Estimated by a model fitted to DFT

formula; symmetry; system; functional; remark; result
anatase TiO2; -; +2 state of interstitial Hf atoms; surrogate r2SCAN; -; migration energy 1.6 eV
diamond cubic Si; Fd-3m; vanadium (V, which isn't a vacancy) on Si's site next to interstitial C; surrogate HSE06; shallow levels aren't counted; (0/-1) defect level above the top of the valence band 0.79 eV
bixbyite Y2O3; -; Zn on Y's site next to a vacancy of Y; ML-predicted HSE06; -; association energy for Zn_Y(0) + v_Y(+1) → Zn_Y–v_Y(+1) 1.43 eV
zinc-blende GaAs; F-43m; substitutional lutetium on the gallium sublattice beside silver substituting for gallium; ML-predicted HSE06; -; energy gain upon Ag_Ga(-2) + Lu_Ga(0) → Ag_Ga–Lu_Ga(-2) 0.02 eV
HfSiO4; I41/amd; complex of substitutional N on the O sublattice and Zn in place of one Hf atom; estimated HSE06; shallow levels aren't counted; position of the +2/+1 level above the VBM 1.57 eV
germanium; -; Br_Ge-F_Ge pair; ML-predicted HSE06; -; energy lowering upon pairing, Br_Ge(+1) + F_Ge(+1) → Br_Ge–F_Ge(+2) 2.36 eV
α-quartz SiO2; -; interstitial Na as a nearest neighbour of one As atom in place of a host Si atom; estimated HSE06; -; binding energy with the Fermi level at the conduction band's bottom 0.82 eV
cubic diamond (C); -; complex of Zn replacing a C atom and a C interstitial; ML-predicted HSE06; shallow levels aren't counted; -1/-2 level relative to the VBM 4.18 eV
2H-WS2; P63/mmc; La on W's site next to Mo on W's site; ML-predicted HSE06; -; binding energy (positive if they attract) (La_W(+1) + Mo_W(0) → La_W–Mo_W(+1)) 0.06 eV
monoclinic HfO2; -; nearest-neighbour pair of interstitial Ni and Mo on the Hf sublattice; ML-predicted HSE06; shallow levels aren't counted; thermodynamic charge transition level (0/-1) from the valence band 4.38 eV
monoclinic ZrO2; -; P on the O sublattice and the Ti-on-Zr substitution side by side; ML-predicted HSE06; -; reaction energy gain for P_O(-1) + Ti_Zr(0) → P_O–Ti_Zr(-1) 0.64 eV
bulk hexagonal BN; -; C_B-Cr_i complex; ML-predicted HSE06; shallow levels aren't counted; +1/0 ionization level above the VBM 3.6 eV